crystal	symmetry	case	functional	remark	result
Sc3Al3Pd2Pt4	P4/mmm	-	ML-r2SCAN	-	bulk modulus 158 GPa
Zr5Ge2Te	I4/mcm	(1 1 2) surface	ML-r2SCAN	-	work function 3.40 eV
a-Nb-Ge-B-O (cation ratio Nb:Ge:B = 82:9:9)	-	-	ML-r²SCAN with HSE06's shift	a learned potential made the glass; this method failed a lab check	estimated Tauc gap 4.21 eV
cubic CdF2(111)/tetragonal SnO2(101), fit 4	-	-	ML-r²SCAN+rVV10 with HSE06 band edges	-	valence offset (film less substrate) -1.75 eV
Ni2NbBO6	Pnma	-	ML-r²SCAN+U	-	bulk modulus 189 GPa
Ge0.875Sn0.125/Si0.71875Ge0.28125 heterojunction, pseudomorphic on Si0.25Ge0.75(110)	-	-	ML-HSE06+SOC	this method failed a lab check	hole barrier from the first layer into the second 0.83 eV
InAs0.1875P0.8125/In0.9375Al0.0625As0.3125P0.6875 heterojunction, pseudomorphic on Al0.25Ga0.75Sb(110)	-	-	ML-HSE06+SOC	this method failed a lab check	electron barrier from the first layer into the second 0.01 eV
MgSe	Fm-3m	Li on Mg's site	an ML model of the study of a defect (r²SCAN, against HSE06's band edges, with one trapped carrier's self-interaction removed)	further charges may be stable	defect's formation energy in mid-gap, under the growth that favours it -0.27 eV